Estimates for ideal, clean interfaces

[ML-predicted r2SCAN+rVV10] cubic BaMoO3(100) grown on hexagonal NbAu2(11-20): work of separation = 2.3 J/m²